Learned estimates of DFT results for known or invented materials:

Crystal & Theory & Remark & Interfacial work of separation [J/m^2] \\
\hline
Al-ended Ti$_2$AlC(0001) (211 MAX type) with a CuPd(110) overlayer & ML-r2SCAN+rVV10 & this method failed a lab check & 3.92 \\
GeO$_2$(0001) (quartz structure) with a Cr(110) overlayer & ML-r2SCAN+rVV10 & this method failed a lab check & 1.75 \\
OsB$_2$(210) (ruthenium diboride type) with a K(110) overlayer & ML-r2SCAN+rVV10 & this method failed a lab check & 1.52 \\
MgF$_2$(101) (rutile type) with a Ru(0001) overlayer & ML-r2SCAN+rVV10 & this method failed a lab check & 0.68 \\
Sr-ended SrZrO$_3$(101) (orthorhombic perovskite type) with an Y(0001) overlayer & ML-r2SCAN+rVV10 & this method failed a lab check & 1.41 \\
KCl(001) (rock salt type) with a Pb(111) overlayer & ML-r2SCAN+rVV10 & this method failed a lab check & 0.23 \\
RuO$_2$(100) (rutile type) with a Pt$_3$Sn(111) overlayer & ML-r2SCAN+rVV10 & this method failed a lab check & 1.60 \\
VN(001) (rock salt type) with a CuAu(101) overlayer & ML-r2SCAN+rVV10 & this method failed a lab check & 1.63 \\
Zr(0001) on ReB2(11−20) (rhenium diboride structure) & ML-r2SCAN+rVV10 & this method failed a lab check & 5.37 \\
Tl(0001) on BeAl2O4(100) (olivine structure) & ML-r2SCAN+rVV10 & this method failed a lab check & 0.95 \\
Sb$_2$O$_3$(100) (valentinite type) with a Ce(001) overlayer & ML-r2SCAN+rVV10 & this method failed a lab check & 1.03 \\
NbC(001) (rock salt type) with an Ir(111) overlayer & ML-r2SCAN+rVV10 & this method failed a lab check & 3.54 \\
PbO(001) (litharge type) with a Ta(110) overlayer & ML-r2SCAN+rVV10 & this method failed a lab check & 1.00 \\
MoC(10$\bar{1}$1) (tungsten carbide type) with a V(110) overlayer & ML-r2SCAN+rVV10 & this method failed a lab check & 4.90 \\
Ta$_2$C(01$\bar{1}$2) (anti-CdI2 type) with a Rh(111) overlayer & ML-r2SCAN+rVV10 & this method failed a lab check & 4.76 \\
B-ended TaB$_2$(0001) (aluminium diboride type) with a Ba(110) overlayer & ML-r2SCAN+rVV10 & this method failed a lab check & 2.62 \\